# Machine-learning estimates for materials that may not exist

Ba2ZrO4 (I4/mmm, No. 139); ML-GW (G₀W₀@HSE06); predicted energy band gap 5.6 eV
amorphous As13Ga11Te29Se47; ML-r2SCAN with HSE06's shift (remark: a learned potential made the glass; this method failed a lab check); predicted Tauc gap energy ET 0.9 eV
(100)-oriented BaRh2Sb2 surface (P2_1/m, No. 11); ML-RPBE; DFT (RPBE) adsorption energy for H* -0.2 eV
MoOsB2 (P-6m2, No. 187); ML-r2SCAN; enthalpy of formation -0.2 eV per atom
C10H10ClNO4 (P21/m); ML-r2SCAN; direction-averaged phonon thermal conductivity of the isotopically pure crystal at 300 K from the Boltzmann transport equation with r2SCAN 1.4 W/mK
Li4CaAs2 (R-3m, No. 166); ML-HSE06+D3; predicted energy band gap 1.5 eV
amorphous Si50Y31Ta19 oxide; an ML model of a learned potential; density 4.3 g/cm^3
nickel monoaluminide (110) contact to 1L tungsten disulfide; ML-r2SCAN+rVV10 with HSE06 band edges (remark: this method failed a lab check); ΦBn 0.7 eV
YW7 (Im-3m), neutral W vacancy, W-rich; ML-r2SCAN; formation enthalpy 2.9 eV
Ra10V5Si6Ge4O40 (P2_1/c, No. 14); ML-r2SCAN+U and HSE06; static dielectric constant κ 12
Y3Ti on amorphous HfSiO4; ML-r2SCAN (remark: a learned potential made the glass); W_sep (unrelaxed) 3.4 J m⁻²
amorphous Zn–Ta–Si–O (32.8 at.% Zn, 6.5 at.% Ta, 3.9 at.% Si and 56.8 at.% O); ML-r2SCAN+rVV10 (remark: a learned potential made the glass); Young's modulus of elasticity 91 GPa
K11Bi13Mo4O37 (I4, No. 79); ML-HSE06; predicted energy band gap 3.2 eV
Ir(001) on MgSiN2(100) (β-NaFeO2 structure); ML-r2SCAN+rVV10 (remark: this method failed a lab check); W_sep 3.1 J m⁻²
Ti3B4(001)/CsAuCl3(001); ML-r2SCAN+rVV10 (remark: this method failed a lab check); W_sep 2.0 J m⁻²
Na2MoF5 (R-3m, No. 166); ML-r2SCAN+U; electron effective mass m* 0.7 m_e
amorphous AlHfWB (atomic ratio Al:Hf:W:B = 39:19:13:29); ML-r2SCAN (remark: a learned potential made the glass; the modulus is about 15% above a fully relaxed glass's); Young's modulus of elasticity 174 GPa
Mg2BiGaO6 (P23); ML-r2SCAN; mh* 8 m_e
Zr4Pd3Ga (P4/mmm, No. 123), V_Ga⁰, Ga-rich regime; ML-r2SCAN; formation enthalpy 2.3 eV
Bi4Se3(0001)/trigonal germanium dioxide (10-11) Schottky contact; ML-r2SCAN+rVV10 with HSE06 band edges (remark: this method failed a lab check); ΦBn 1.3 eV
(101)-oriented C2H4O2SeS surface (Pc, No. 7); ML-r2SCAN+rVV10; ionization energy 5.8 eV
largely disordered ReTl on amorphous HfO2 with 4.5 O/nm² between them; ML-r2SCAN (remark: a learned potential made the glass); W_sep (unrelaxed) 1.7 J m⁻²
KF2 (Fmm2, No. 42); ML-HSE06+D3; predicted energy band gap 4.4 eV
amorphous Al–Si–Ti–O (26.8 at.% Al, 8.3 at.% Si, 2.6 at.% Ti and 62.2 at.% O); ML-HSE06 (remark: a learned potential made the glass); predicted band gap including tail states 4.6 eV